compound & space group & system & functional & remark & result \\
\hline
orthorhombic TaTi$_2$ & Pnma & - & ML-r²SCAN & - & reflectance (λ = 450 nm) 53 % \\
tetragonal Mg$_2$Zn$_3$SeS$_4$ & I-4m2 & hydrogen in an interstitial position ($\mathrm{H_{i}}$), at the defect's most favorable μ limit & ML-r2SCAN with HSE06 band edges & further charges may be stable & defect formation energy at the valence band maximum (q = +1) 0.1 eV \\
rhombohedral Zn$_2$Cr$_3$GeF$_{17}$ & R32 & - & ML-r2SCAN+U & - & conduction-band density-of-states effective mass 4 m_0 \\
hexagonal YAgSn & P-62m & - & ML-r²SCAN & - & interband part of Im ε(ω) at a photon energy of 0.75 eV 19 \\